Sc₃Na₃SeS₈ [R3̄m] by ML-DFT-r2SCAN → m_h* (∥ c) 6.6 m₀
CsSbAsAuF₁₃ [P3m1] by ML-DFT-r2SCAN → m_h* (∥ c) 34 m₀
FeGaTi₂Sr₂TeO₁₀ [P2₁] by ML-r2SCAN+U → m_h* (∥ c) 17.1 m₀
AgIn₆Cd₂TlSe₁₀S₃ [P1̄] by ML-r2SCAN+rVV10 → m_h* (∥ c) 3.1 m₀
CuErSrSe₃ [Cmcm] by ML-DFT-r2SCAN → m_h* (∥ c) 1.01 m₀
Cs5K5Na5Sb2As3 [P2/m] by ML-r2SCAN+rVV10 → m_h* (∥ c) 5.5 m₀
Al₃SeF₇ [P4/mmm] by ML-r2SCAN+rVV10 → m_h* (∥ c) 7.8 m₀
In₃SeF₇ [P3m1] by ML-r2SCAN+rVV10 → m_h* (∥ c) 5.4 m₀
RhInZnO₄ [Imma] by ML-DFT-r2SCAN → m_h* (∥ c) 2.54 m₀
Rb2NiF5 [P-1] by ML-r2SCAN+U → m_h* (∥ c) 3.2 m₀
CoCs₂Se₂ [Ibam] by ML-r2SCAN+rVV10 → m_h* (∥ c) 2.41 m₀
K₂CuF₈ [C2/m] by ML-DFT-r2SCAN → m_h* (∥ c) 10.9 m₀
U₃MnNa₂O₁₁ [R3̄c] by ML-r2SCAN+U → m_h* (∥ c) 4.1 m₀
PdScMg₂Rb₂Cl₁₀ [P4/mmm] by ML-r2SCAN+rVV10 → m_h* (∥ c) 4.2 m₀
Ga₂Ta₂Sc₂Rb₄O₁₃ [P3̄1m] by ML-DFT-r2SCAN → m_h* (∥ c) 6.4 m₀
Hg₃TlSb₂Cl₃ [Pbcm] by ML-r2SCAN+rVV10 → m_h* (∥ c) 0.38 m₀